Machine-learning estimates, not calculations

Compound	Theory	Remark	Result
trirutile-type MgTa2O6(100) with a cubic BaSe(100) overlayer	ML-r²SCAN+rVV10	-	work per unit area to separate the interface into two free surfaces 0.73 J m-2
tetragonal Th2N2Te(102) with a body-centered cubic V(110) overlayer	ML-r²SCAN+rVV10	this method failed a lab check: work of separation	work per unit area to separate the interface into two free surfaces 1.95 J m-2
Pnma GdScO3(100) on Pm-3m K3OI(100)	ML-r²SCAN+rVV10	-	work per unit area to separate the interface into two free surfaces 1.45 J m-2
cubic Ca(111) with an orthorhombic CrB(111) overlayer	ML-r²SCAN+rVV10	-	work per unit area to separate the interface into two free surfaces 2.51 J m-2
face-centered cubic Pt(111) with a trigonal Ti6O(0001) overlayer	ML-r²SCAN+rVV10	-	work per unit area to separate the interface into two free surfaces 6.44 J m-2
Pm-3m NdHg(110) on Pnnm InS(010)	ML-r²SCAN+rVV10	this method failed a lab check: work of separation	work per unit area to separate the interface into two free surfaces 1.83 J m-2
La(111) deposited on OsO2(101) (rutile structure)	ML-r²SCAN+rVV10	this method has passed no lab check, and failed one on pairs that react	reversible work per unit area to separate the interface into two free surfaces 4.38 J m-2
rhombohedral ZnGeO3(0001) with a TaN(10-10) (P-62m) overlayer	ML-r²SCAN+rVV10	this method failed a lab check: work of separation	work per unit area to separate the interface into two free surfaces 2.57 J m-2
orthorhombic RuSb2(110) with a cubic perovskite KMgH3(110) overlayer	ML-r²SCAN+rVV10	-	work per unit area to separate the interface into two free surfaces 0.63 J m-2
Al(001) deposited on IrO2(101) (rutile structure)	ML-r²SCAN+rVV10	this method has passed no lab check, and failed one on pairs that react	reversible work per unit area to separate the interface into two free surfaces 4.76 J m-2
rhombohedral ZnPtF6(01-12) with a tetragonal AgInSe2(101) overlayer	ML-r²SCAN+rVV10	-	work per unit area to separate the interface into two free surfaces 0.44 J m-2
cubic HfW2(111) with a trigonal Ti6O(0001) overlayer	ML-r²SCAN+rVV10	-	work per unit area to separate the interface into two free surfaces 6.18 J m-2
tetragonal CdAs2(110) with a hexagonal Nb4AlC3(0001) overlayer	ML-r²SCAN+rVV10	this method failed a lab check: work of separation	work per unit area to separate the interface into two free surfaces 2.65 J m-2
orthorhombic Cu3AsS4(010) with an orthorhombic Mo2C(101) overlayer	ML-r²SCAN+rVV10	this method failed a lab check: work of separation	work per unit area to separate the interface into two free surfaces 3.21 J m-2
orthorhombic AlGaN2(010) [wurtzite (10-10)] with a rhombohedral AgScO2(11-20) overlayer	ML-r²SCAN+rVV10	-	work per unit area to separate the interface into two free surfaces 2.23 J m-2
orthorhombic GeSe(100) with an orthorhombic Cs2P3(001) overlayer	ML-r²SCAN+rVV10	-	work per unit area to separate the interface into two free surfaces 0.22 J m-2